compound; method; remark; electron barrier height [eV]
P21/c Co2Al9(001) on Fm-3m BaSe(100); ML-r2SCAN+rVV10 with HSE06 band edges; this method failed a lab check; 0.47